Estimates for ideal, clean interfaces

crystal, theory, work of separation [J/m²]
HfN(100) (Fm-3m) on top of HgIn(01-12) (R-3m), surrogate r2SCAN+rVV10, 1.5
PtTe(0001) (R-3m) on top of Ti2O(0001) (P-3m1), surrogate r2SCAN+rVV10, 2.6